Estimated by a model fitted to DFT

{"formula": "Cmcm BaPd(010) on P212121 ZnO2H2(010)", "xc": "surrogate r²SCAN+rVV10", "remark": "this method failed a lab check: work of separation", "work per unit area to separate the interface into two free surfaces [J/m^2]": 1.47}
{"formula": "P21/m Pt6Si5(001) on P63/mmc Cd(10-10)", "xc": "surrogate r²SCAN+rVV10", "work per unit area to separate the interface into two free surfaces [J/m^2]": 2.21}
{"formula": "HfW2(100)/SrPd2(110) interface", "xc": "surrogate r²SCAN+rVV10", "work per unit area to separate the interface into two free surfaces [J/m^2]": 3.64}
{"formula": "P-3m1 Co2AlSi2(11-20) on Pm-3m CsHgF3(100)", "xc": "surrogate r²SCAN+rVV10", "remark": "this method failed a lab check: work of separation", "work per unit area to separate the interface into two free surfaces [J/m^2]": 2.82}
{"formula": "TmMg(100)/HfS2(0001) interface", "xc": "surrogate r²SCAN+rVV10", "remark": "this method failed a lab check: work of separation", "work per unit area to separate the interface into two free surfaces [J/m^2]": 2.1}
{"formula": "R-3m Al4C3(0001) on R-3m KYS2(0001)", "xc": "surrogate r²SCAN+rVV10", "work per unit area to separate the interface into two free surfaces [J/m^2]": 0.26}
{"formula": "GaAs(111)B/AgScSe2(10-10) interface", "xc": "surrogate r²SCAN+rVV10", "work per unit area to separate the interface into two free surfaces [J/m^2]": 0.8}
{"formula": "Fm-3m Co2FeSi(111) on Pmmn Cu3Al(100)", "xc": "surrogate r²SCAN+rVV10", "work per unit area to separate the interface into two free surfaces [J/m^2]": 3.56}